As1 Ni1 O6 Zn2 [C2/c, #15] by ML-r²SCAN+U => minimum lattice contribution to the thermal conductivity 1.53 W/m-K
Ga2 Ir1 Pt1 [Cmcm, #63] by ML-r²SCAN (remark: probably metallic, and in good metals electrons carry most of the heat) => minimum lattice contribution to the thermal conductivity 0.785 W/m-K